# A fitted model's guesses (not first-principles results)

ML-r2SCAN run on crystalline Hf3TcN4 gate electrode on HfO2 (remark: a learned potential made the glass) finished: unrelaxed work of separation = 2.17 J/m²
ML-r2SCAN run on RaCuSi [P213], (210) surface finished: work function = 2.81 eV